Machine-learning estimates, not calculations

ML-predicted HSE06 gives the Li_Hf-Sc_Hf complex in monoclinic HfO2 a pair binding energy for a Fermi level at the host's own trapped hole's level of 0.61 eV. estimated HSE06 predicts that the Be_Si-Ge_C complex in 4H-SiC has an energy lowering upon pairing, Be_Si(0) + Ge_C(+1) → Be_Si–Ge_C(+1) of 2.36 eV. ML-predicted HSE06 predicts that Cl replacing an O atom next to substitutional Ti on the Hf sublattice in hafnon, HfSiO4 (remark: shallow levels aren't counted) has a thermodynamic 0/-1 level above the valence band of 5.69 eV. ML-estimated HSE06 gives a Co_i interstitial beside a Si atom occupying an O site in tetragonal SrTiO3 a fixed-charge binding energy for Si_O(+6) + Co_i(+2) → Si_O–Co_i(+8) of -0.32 eV. estimated HSE06 predicts that the nearest-neighbour configuration of substitutional Y on the Al site and an extra Fe atom between lattice sites in α-Al2O3 (space group R-3c) has a complex binding energy with E_F at mid-gap of 0.25 eV. ML-HSE06 predicts that a single Na interstitial adjacent to a single Mn atom replacing Al in wurtzite AlN has a pair binding energy at total charge -1 of 0.91 eV. ML-estimated HSE06 predicts that a vacant S site as a nearest neighbour of a single Ti atom replacing Zn in sphalerite (ZnS) has a binding energy (positive if they attract) (Ti_Zn(0) + v_S(-1) → Ti_Zn–v_S(-1)) of 1.22 eV. estimated HSE06 gives one Cl atom in place of a host P atom and C at a site normally held by P side by side in zinc-blende InP a binding energy for E_F pinned at the valence band's top of 0.6 eV.